Machine-learning estimates, not calculations

Q: What does estimated r2SCAN+rVV10 give for LiPd (0001) (P-6m2) grown on Nb (111) (Im-3m)?
A: The work of separation is 3.63 J m-2.

Task: estimate the estimated r2SCAN+rVV10 result for TaN (10-11) (P-62m) grown on Ca<sub>3</sub>WO<sub>6</sub> (010) (P2<sub>1</sub>/c) (remark: this method failed a lab check: work of separation).
Answer: work of separation 2.2 J m-2

Task: estimate the estimated r2SCAN+rVV10 result for YB<sub>4</sub> (110) (P4/mbm) grown on ThRh<sub>3</sub> (100) (Pm-3m).
Answer: work of separation 4.8 J m-2

Q: What does estimated r2SCAN+rVV10 give for CoSi<sub>2</sub> (110) (Fm-3m) grown on InTaO<sub>4</sub> (110) (P2/c) (remark: this method failed a lab check: work of separation)?
A: The work of separation is 1.57 J m-2.